# ML estimates for materials that may not exist (not first-principles results)

According to ML-r2SCAN+rVV10, amorphous Se54In25Te17Sb4 (remark: a learned potential made the glass) has a formation energy of -0.34 eV per atom.

According to ML-HSE06, orthorhombic CeLaO6Ta (No. 19) (remark: without LO-TO splitting) has a highest Γ-point phonon frequency of 783 cm-1.

At the ML-r2SCAN level, orthorhombic BeGaO4V (No. 62) shows an electron effective mass m* of 7.8 m_e.

According to ML-r2SCAN+rVV10, monoclinic Sb2H20C14SN6Cl2 (No. 6) has a predicted bandgap energy of 2.77 eV.

According to ML-r2SCAN+rVV10, trigonal H2MgMo2N4 (No. 164) has an E_form of -0.75 eV per atom.

At the ML-r2SCAN+rVV10 level, tetragonal Ca2HgSe5Zn2 (1 0 0) (No. 119) shows an IP of 5.62 eV.

According to ML-r2SCAN+U+rVV10, orthorhombic Br6CeKPb (No. 29) has an electron effective mass m* of 48 m_e.

According to ML-r2SCAN, tetragonal LaMgScZn (No. 115) has a predicted bandgap energy of 0.00 eV.